Estimated by a model fitted to DFT

diamond-cubic Ge (space group Fd-3m), nearest-neighbor pair of an extra, interstitial Co atom and Ti substituting for Ge; ML-estimated HSE06; charge-neutral pair binding energy 0.23 eV
zinc-blende InP (space group F-43m), Na atom occupying an In site paired with Ti at an In site; surrogate HSE06; binding energy (positive if they attract) (between neutral defects) 1.37 eV
diamond cubic Si (space group Fd-3m), Cr_i defect in the first coordination shell of an interstitial N atom; ML-estimated HSE06; binding energy with the Fermi level at the valence band's top 0.96 eV
α-quartz SiO2, P on Si's site next to interstitial Na; ML-estimated HSE06; association energy for P_Si(-1) + Na_i(+1) → P_Si–Na_i(0) 1.98 eV
monoclinic HfO2, Na replacing a Hf atom beside In substituting for Hf; estimated HSE06; stabilization energy of the pair in In_Hf(-1) + Na_Hf(-1) → In_Hf–Na_Hf(-2) 0.29 eV
wurtzite ZnO, Be substituting for Zn as a nearest neighbour of Na substituting for Zn; ML-predicted HSE06; binding energy (positive if they attract) (Be_Zn(+1) + Na_Zn(-1) → Be_Zn–Na_Zn(0)) 0.87 eV
wurtzite AlN, single Al vacancy with the Fe_Al substitutional defect as its nearest neighbour; estimated HSE06; association energy for Fe_Al(0) + v_Al(-2) → Fe_Al–v_Al(-2) 0.4 eV
α-Al2O3, nearest-neighbour configuration of Y on the Al sublattice and Hf at a site normally held by Al; surrogate HSE06; complex binding energy, Hf_Al(-2) + Y_Al(0) → Hf_Al–Y_Al(-2) 0.9 eV
wurtzite GaN (space group P63mc), F in place of one N atom paired with a Ni_i interstitial; ML-predicted HSE06; charge-conserving binding energy for F_N(+2) + Ni_i(+1) → F_N–Ni_i(+3) -1.18 eV
Hf0.5Zr0.5O2 in hafnia's polar orthorhombic form, with Hf and Zr in alternate (001) planes, substitutional Ta on the Zr sublattice next to a missing Zr atom; ML-HSE06; binding energy, neutral complex from neutral partners 3.59 eV
zinc-blende GaAs, 1NN complex of one K atom in an interstitial position with F on the As sublattice; estimated HSE06; complex binding energy for total charge +1 0.64 eV
zinc-blende GaSb, extra N atom between lattice sites next to a vacancy on the Ga sublattice; ML-estimated HSE06; binding energy associated with v_Ga(-2) + N_i(+1) → v_Ga–N_i(-1) 1.2 eV
4H-SiC (space group P63mc), complex of Au substituting for C and the Sc_C substitutional defect at nearest-neighbour separation; ML-predicted HSE06; binding energy of the complex formed via Au_C(-2) + Sc_C(-1) → Au_C–Sc_C(-3) 0.05 eV
cubic Y2O3, In on the Y sublattice as a nearest neighbour of the Ni_i defect; ML-HSE06; binding energy for In_Y(-2) + Ni_i(0) → In_Y–Ni_i(-2) 0.67 eV
h-BN (space group P63/mmc), Ti substituting for B in the first coordination shell of substitutional I on the N site; estimated HSE06; complex binding energy, I_N(0) + Ti_B(-1) → I_N–Ti_B(-1) 1.71 eV
CaF2 (space group Fm-3m), substitutional Si on the Ca sublattice next to substitutional Zn on the Ca sublattice; ML-predicted HSE06; binding energy (positive if they attract) (Si_Ca(0) + Zn_Ca(-2) → Si_Ca–Zn_Ca(-2)) 1.46 eV
β-Ga2O3 (space group C2/m), nearest-neighbour configuration of an interstitial Ga atom and the Ga_i defect; estimated HSE06; energy gain upon Ga_i(+1) + Ga_i(+3) → Ga_i–Ga_i(+4) -0.61 eV
cubic ZnS, Sr on Zn's site next to W on Zn's site; surrogate HSE06; binding energy (positive if they attract) (Fermi level at mid-gap) 0.15 eV
beta-Si3N4, nearest-neighbor pair of a sulfur atom occupying a nitrogen site and an aluminum atom occupying a silicon site; ML-HSE06; fixed-charge binding energy for Al_Si(-1) + S_N(-1) → Al_Si–S_N(-2) -0.37 eV
bulk 2H-MoS2, Al on the Mo sublattice in the first coordination shell of an extra Mn atom between lattice sites; ML-predicted HSE06; reaction energy gain for Al_Mo(-2) + Mn_i(+1) → Al_Mo–Mn_i(-1) 2.56 eV
crystalline InGaZnO4, with Ga and Zn ordered in rows, Si on Ga's site next to Ti on Zn's site; ML-predicted HSE06; complex binding energy for total charge +3 -0.48 eV
cubic In2O3, calcium atom occupying an indium site paired with a Hf_In substitution; ML-predicted HSE06; binding energy (positive if they attract) (Ca_In(0) + Hf_In(+1) → Ca_In–Hf_In(+1)) 0.25 eV
zinc-blende CdTe, I-on-Te substitution in the first coordination shell of the Si_Cd substitutional defect; ML-predicted HSE06; binding energy (positive if they attract) (between neutral defects) 0.52 eV
HfSiO4 (space group I41/amd), Te substituting for O next to interstitial N; ML-predicted HSE06; binding energy of the complex formed via Te_O(0) + N_i(+2) → Te_O–N_i(+2) 1.32 eV
CuAu-I ordered InGaAs2 (space group P-4m2), substitutional Be on the Ga sublattice paired with interstitial Ni, an ordered alloy; ML-predicted HSE06; binding energy (positive if they attract) (Fermi level at mid-gap) 0.41 eV
zinc-blende ZnTe, Se occupying one Te site in the first coordination shell of Ga at a site normally held by Zn; ML-predicted HSE06; binding energy with the Fermi level at the conduction band's bottom 0.32 eV
rutile SnO2, Ta on Sn's site next to Ta on Sn's site; ML-HSE06; energy gain upon Ta_Sn(+1) + Ta_Sn(+1) → Ta_Sn–Ta_Sn(+2) -0.21 eV
SiGe, ordered as zinc blende (the real alloy is random), interstitial F next to interstitial N; ML-predicted HSE06; association energy for F_i(+1) + N_i(-1) → F_i–N_i(0) 1.37 eV
m-ZrO2, N-on-O substitution directly beside the Lu_Zr substitutional defect; ML-estimated HSE06; reaction energy gain for Lu_Zr(-1) + N_O(+2) → Lu_Zr–N_O(+1) 0.56 eV